Estimates from a network trained on simulations for possibly hypothetical materials (not first-principles results):

Calculations on AlGa₂Au₂ (P6₃/mmc) with ML-DFT-r2SCAN yield a modulus of elasticity in shear of 29 GPa. Calculations on Zn2GeSiAs4 (I-4) with ML-DFT-r2SCAN yield a modulus of elasticity in shear of 46 GPa.